crystal & symmetry & theory & remark & result \\
\hline
Li$_5$Ca$_6$Mo$_2$BrO$_{18}$ & Ima2 & ML-r²SCAN+U & - & formation enthalpy -2.40 eV/atom \\
amorphous Ta39Ni32La29 oxide & - & ML-r²SCAN with HSE06's shift & a learned potential made the glass; this method failed a lab check & estimated E$_g$ (Tauc) 4.72 eV \\